Approximate values from a learned model for materials that may not exist.

With ML-DFT-r2SCAN, we obtain for a (010)-oriented surface of BeZn (space group Cmcm) an E$_{vac}$ − E$_F$ of 4.44 eV.